Values estimated by a neural network for possibly hypothetical materials (not first-principles results)

Formula	Space group	Theory	DOS at EF with SOC [per eV per atom]
PtCu5N2	I4/mmm	ML-r2SCAN meta-GGA	0.289
SrCaMgZn	P4mm	ML-r2SCAN meta-GGA	0.73